Estimates, from a fitted model

# ML-estimated bandgap [eV]; ML-estimated highest optical phonon frequency [THz]; ML-estimated volume modulus [GPa]
Ti5Sr3HN9 is 1.5 37.4 130
ZnFeAsO is 0.50 14.2 80
La0.25Tb0.75Ni0.92Sb is 0.15 5.81 90
SnMgSb2 is 0.69 7.88 44
PrH3 is 2.2 43.3 75
Ag2Ga2ZnTe5 is 1.3 6.30 41
BiFe2LuO6 is 1.8 20.0 150
SnAs2O7 is 4.1 30.2 66
Ti0.96Bi0.04Se2 is 0.05 9.10 38
CoTlHfO3 is 1.8 19.2 100
MgSr2TeO6 is 4.3 23.7 140
Rb2Zn3Te4 is 2.6 5.99 23
Eu0.95Sr0.05Se is 2.1 4.31 52
Bi2SeBr2O11 is 3.8 26.4 48
CaCd1.8Zn0.2Sb2 is 0.47 5.20 45
Sr1.6Ca0.4CuCl2O2 is 2.0 16.6 63
InBi0.68Sb1.32Te4 is 0.36 4.80 36
NdZn12B3Se9S9 is 2.6 22.3 49
MnKI3 is 3.5 5.55 15
KTlSnSe3 is 1.6 7.26 17
Cs0.05Rb0.95Ag5P2S8 is 2.6 16.7 39
Mo4Co2Ca4P2O19 is 1.8 31.5 100
Cs3As1.83Bi0.17Cl9 is 3.0 10.0 13
AlSiAgSe4 is 2.9 13.2 41
NaSn0.4Si0.6AsS4 is 2.2 15.9 21
YbSe0.9S0.1 is 1.3 5.48 62
YCsS2 is 3.9 8.43 46
Na3In2GeBiS8 is 2.3 12.2 29
Sr3GeIr2O9 is 0.65 22.2 170
I-42d AgAl0.16Ga0.84Te2 is 1.4 8.67 42
MgK2Si3Se8 is 3.0 14.9 22
P-1 CuAs0.96P0.04O5.5H4 is 3.4 86.2 42